# Estimates from a network trained on simulations for possibly hypothetical materials

[ML-r²SCAN] Mg6Sn5Sb (P2/m): stiffness coefficient c13 = 39 GPa